Estimates from a network trained on simulations for possibly hypothetical materials (not calculations)

When the (10-10) surface of ErPt2In (P63/mmc) is calculated with an ML model of the study of adsorption in HSE06 (starting from r2SCAN+rVV10's structures), the E<sub>ads</sub>(S) from HSE06 is -1.88 eV. We ran ML-r2SCAN+rVV10 on P4/nmm LaSF(001) on Fm-3m ZrO2(111) (remark: this method failed a lab check) and found that its work of interfacial separation is 0.83 J/m². When amorphous Sb49As12S14Se25 is calculated with ML-r2SCAN+rVV10 (remark: a learned potential made the glass), the energy of formation is -0.06 eV/atom. When non-crystalline S<sub>0.64</sub>Si<sub>0.36</sub> is calculated with an ML model of a learned potential, the mass density (ρ) is 1.79 g/cm3. We ran ML-HSE06+SOC on the GaSb/In<sub>0.125</sub>Ga<sub>0.875</sub>Sb heterojunction on a (001) In<sub>0.25</sub>Ga<sub>0.75</sub>Sb substrate (remark: this method failed a lab check) and found that its CBO (second layer − the first layer) is -0.07 eV. When Bi<sub>Ba</sub> in Ba<sub>3</sub>P<sub>2</sub>Se<sub>8</sub> (P2<sub>1</sub>/c) is calculated with ML-r2SCAN+rVV10 with HSE06 band edges (remark: further charges may be stable), the transition level ε(+1/0) measured from the VBM is 1.40 eV. When amorphous Ge43Zr36Ba21 oxide is calculated with ML-r2SCAN meta-GGA (remark: a learned potential made the glass), the static relative permittivity is 13.2. We ran ML-r2SCAN, quasi-harmonic to first order on Ba<sub>2</sub>Mn<sub>2</sub>ZnFeO<sub>6</sub> (P-1) and found that its r2SCAN-calculated average linear thermal expansivity at room temperature is 11.8 ppm/K.